ML estimates (not simulated directly)

1. tetragonal GeO₂(100) covered by loellingite FeAs₂(010): ML-r²SCAN+rVV10 with HSE06 band edges valence offset (film less substrate) 2.5 eV
2. R-3m Bi4Te3(10-14) on P63/mmc MoTe2(0001): ML-r²SCAN+rVV10 with HSE06 band edges valence offset (film less substrate) 0.7 eV